Machine-learning estimates, not calculations

ML-predicted r2SCAN+rVV10 predicts that the PdCu₃(111)/Mo(110) interface has an interfacial work of separation of 4.13 J/m2. ML-predicted r2SCAN+rVV10 gives rutile-structured ZnF₂(100) with a Tl(0001) overlayer (remark: this method has passed no lab check, and failed one on pairs that react) an interfacial work of separation of 0.42 J/m2.